Learned estimates of DFT results for possibly hypothetical materials (not first-principles results):

TaCo3Si5Rh3 in P3m1 / ML-r²SCAN / density of electronic states at ε_F: 0.34 per eV per atom
Ca2PtPd3 in P6/mmm / ML-r²SCAN / density of electronic states at ε_F: 0.51 per eV per atom